Surrogate-model predictions for possibly hypothetical materials (not calculations).

We ran ML-r2SCAN+rVV10 on Zn2O(CN2) (space group P3m1) and found that its energy difference between the first and second conduction bands is 2.28 eV. We ran ML-DFT (r2SCAN) on MgZrHgB3 (space group P-3m1) and found that its Poisson's ratio is 0.256.